Task: estimate the ML-DFT-r2SCAN result for the (211) surface of Nb3Fe (Pm-3n).
Answer: surface energy per unit area 2.41 J m-2

Task: estimate the ML model of a dielectric-dependent hybrid with spin–orbit coupling result for β-AlGaO3/β-Al0.75In0.5Ga0.75O3 on β-Al0.25Ga1.75O3(010) (remark: this method failed a lab check).
Answer: VBO (β-AlGaO<sub>3</sub> − β-Al<sub>0.75</sub>In<sub>0.5</sub>Ga<sub>0.75</sub>O<sub>3</sub>) -0.07 eV